# Values estimated by a neural network for known or invented materials (not simulated directly)

Within ML-r2SCAN+rVV10, Ag2 B1 Ru1 in P6_3cm is found to have a volumetric mass density of 9.9 g/cm3.